Estimated by a model fitted to DFT

surrogate HSE06 gives substitutional As on the N site and the Sc-on-Al substitution on neighbouring sites in wurtzite AlN (remark: shallow levels aren't counted) a position of the +4/+3 level above the VBM of 0.08 eV.
surrogate HSE06 gives the nearest-neighbour configuration of the Ga-on-Si substitution and one Sn atom in place of a host Si atom in quartz (SiO2) (P3221) (remark: shallow levels aren't counted) an energy of the -1/-2 transition above the valence band top of 7.29 eV.